A fitted model's guesses for known or invented materials (not first-principles results).

ML-r2SCAN meta-GGA run on Fe₇CoTe (Ama2, #40) finished: bulk modulus B_0 = 108 GPa
ML-r2SCAN meta-GGA run on AlO(OH) (R3m, #160) finished: static k value = 7.4
ML-HSE06 hybrid DFT run on Rb₂MoO₄ (C2/m, #12), (201̄) surface, from the bulk band edges finished: ionization potential (IP) = 6.33 eV
ML-HSE06 hybrid DFT run on GeNb₃O₆ (R3̄, #148) (remark: without LO-TO splitting) finished: highest-frequency Γ mode without LO–TO splitting = 757 1/cm
ML-r2SCAN meta-GGA run on interface between largely disordered Ni₃Zr and Al₂O₃, interfacial oxygen 4.5 nm⁻² (remark: a learned potential made the glass) finished: W_sep (unrelaxed) = 3.16 J m-2
ML-r²SCAN+D3 run on amorphous Ge₀.₂₄Si₀.₁₈Te₀.₁₅S₀.₄₃ (remark: a learned potential made the glass) finished: predicted gap without tail states = 1.79 eV
ML-r²SCAN+rVV10 run on amorphous Si84Cu8N8 at 2.272 g/cm³ (remark: a learned potential made the glass) finished: energy of formation = 0.13 eV atom⁻¹
ML-r2SCAN meta-GGA run on MgGa₂TiO₆ (P2/c, #13) finished: predicted energy band gap = 3.46 eV